Machine-learning estimates, not calculations

PtIn₂(111) on PtCoO₂(0001) was studied in ML-r²SCAN+rVV10, where its ideal work of separation equals 3.68 J/m2.

hexagonal Si₃N₄(0001) on Nd₂O₃(0001) was studied in ML-r²SCAN+rVV10, where its ideal work of separation equals 3.08 J/m2.

Within ML-r²SCAN+rVV10, Li-terminated LiAlO₂(101) (γ-LiAlO2 type) covered by Pt₃Sn(111) (remark: this method failed a lab check: a work of adhesion's change between two substrates) is found to have an ideal work of separation of 0.76 J/m2.

Cu₃VSe₄(100) on PtS(101) was studied in ML-r²SCAN+rVV10, where its ideal work of separation equals 0.68 J/m2.

Within ML-r²SCAN+rVV10, Pm-3m LaCd(100) on I41/amd ScPO4(110) (remark: this method failed a lab check: work of separation) is found to have an ideal work of separation of 1.18 J/m2.

Within ML-r²SCAN+rVV10, Pt₃Ge₂(100) on YAg(100) is found to have an ideal work of separation of 5 J/m2.

Pm-3m TlCl(110) on Pnma CaTiO3(001) was studied in ML-r²SCAN+rVV10, where its ideal work of separation equals 0.82 J/m2.

P63/mmc Mg(0001) on C2/m AlWO4(20-1) was studied in ML-r²SCAN+rVV10 (remark: this method failed a lab check: work of separation), where its ideal work of separation equals 1.81 J/m2.

Fm-3m InTe(111) on Cmcm YGe3(001) was studied in ML-r²SCAN+rVV10, where its ideal work of separation equals 1.03 J/m2.

Li(110) on Pb(100) was studied in ML-r²SCAN+rVV10, where its ideal work of separation equals 1.19 J/m2.

Within ML-r²SCAN+rVV10, P6/mmm TaB2(0001) on Pnma LaScO3(100) (remark: this method failed a lab check: work of separation) is found to have an ideal work of separation of 2.05 J/m2.

Sr(111) on NiSi2(111) (fluorite structure) was studied in ML-r²SCAN+rVV10 (remark: this method has passed no lab check, and failed one on pairs that react), where its ideal work of separation equals 2.03 J/m2.

TmAu(100) on TiSi₂(001) [Fddd] was studied in ML-r²SCAN+rVV10, where its ideal work of separation equals 2.91 J/m2.

HfN(100) on InAs(110) was studied in ML-r²SCAN+rVV10 (remark: this method failed a lab check: work of separation), where its ideal work of separation equals 1.39 J/m2.

Within ML-r²SCAN+rVV10, Hf₂Si(211) on MnPd(001) is found to have an ideal work of separation of 3.66 J/m2.

Rh(100) on Pd₂Ge(101̄0) was studied in ML-r²SCAN+rVV10, where its ideal work of separation equals 4.02 J/m2.

Within ML-r²SCAN+rVV10, Cu₃Au(111) on Cs₂O(0001) (remark: this method failed a lab check: work of separation) is found to have an ideal work of separation of 0.63 J/m2.

P63/mcm Hf5Si3(0001) on P63mc Ru7B3(0001) was studied in ML-r²SCAN+rVV10, where its ideal work of separation equals 5.66 J/m2.

Within ML-r²SCAN+rVV10, TiGa₃(001) on TbZn(100) is found to have an ideal work of separation of 2.91 J/m2.

Within ML-r²SCAN+rVV10, NiCl₂(0001) on Sr₂NBr(0001) is found to have an ideal work of separation of 0.18 J/m2.

FeSn(101̄0) on ZrMo₂(110) was studied in ML-r²SCAN+rVV10, where its ideal work of separation equals 3.4 J/m2.

FePt(001) on Ni₂Si(101) was studied in ML-r²SCAN+rVV10, where its ideal work of separation equals 4.4 J/m2.

PrHg(110) on InSb(110) was studied in ML-r²SCAN+rVV10 (remark: this method failed a lab check: work of separation), where its ideal work of separation equals 1.42 J/m2.

Pd(111) on Li2CO3(001) (zabuyelite structure) was studied in ML-r²SCAN+rVV10 (remark: this method failed a lab check: a work of adhesion's change between two substrates), where its ideal work of separation equals 0.56 J/m2.